AgHgCdGaS4 (Cm) / ML-r2SCAN+rVV10 / E_form -0.52 eV/atom
GeSn2O6 (Pbcn) / ML-r2SCAN / E_form -1.82 eV/atom